Estimated by a model fitted to DFT

silicon carbide (112̄0) (4H structure)–iridium(111) interface by ML-estimated r2SCAN+rVV10 (remark: this method failed its lab check) => work of interfacial separation per unit area 4.11 J/m^2
AuSn(101̄0) [P6₃/mmc]/GST124(0001) [R3̄m] stack by ML-estimated r2SCAN+rVV10 (remark: this method failed a lab check: work of separation) => interface separation energy 0.47 J/m^2
magnesium scandium sulfide (110) [Fd3̄m]/Gd₃NbO₇(100) [Cmcm] stack by ML-estimated r2SCAN+rVV10 => interface separation energy 1.76 J/m^2
P63/mmc Tc(0001) on R-3c RhF3(01-12) by ML-estimated r2SCAN+rVV10 (remark: this method failed a lab check: work of separation) => interface separation energy 2.33 J/m^2
P4/mmm TiAl(110) on C2/c Cu6Sn5(110) by ML-estimated r2SCAN+rVV10 => interface separation energy 2.68 J/m^2
Cu₆Sn₅(100) [C2/c]/barium magnesium niobate (112̄0) [P3̄m1] stack by ML-estimated r2SCAN+rVV10 (remark: this method failed a lab check: work of separation) => interface separation energy 0.85 J/m^2
Pt(001) on Cu2O(111) (cuprite structure) by ML-estimated r2SCAN+rVV10 (remark: this method failed a lab check: a work of adhesion's change between two substrates) => work of interfacial separation per unit area 2.53 J/m^2
Co₂FeAl(111) [Fm3̄m]/Ti₅Se₄(100) [I4/m] stack by ML-estimated r2SCAN+rVV10 => interface separation energy 2.75 J/m^2
BaAgP(101̄2) [P6₃/mmc]/SrBi₂O₄(100) [C2/m] stack by ML-estimated r2SCAN+rVV10 => interface separation energy 0.57 J/m^2
nickel carbide (011̄2) [R3̄c]/Ag₃Sn(001) [Pmmn] stack by ML-estimated r2SCAN+rVV10 => interface separation energy 2.83 J/m^2
osmium dioxide (110) (rutile type)–silver(001) interface by ML-estimated r2SCAN+rVV10 (remark: this method has passed no lab check, and failed one on pairs that react) => work of interfacial separation per unit area 1.48 J/m^2
Ru₅Si₃(010) [Pbam]/lanthanum fluoride selenide (101̄2) [P6₃/mmc] stack by ML-estimated r2SCAN+rVV10 (remark: this method failed a lab check: work of separation) => interface separation energy 1.88 J/m^2